Estimated by a model fitted to DFT

Q: What does ML-estimated HSE06 give for a complex of Hf at the Ga position and Ge at the Ga position in wurtzite gallium mononitride in No. 186 (remark: shallow levels aren't counted)?
A: The transition level below conduction band (+2/0) is 0.01 eV.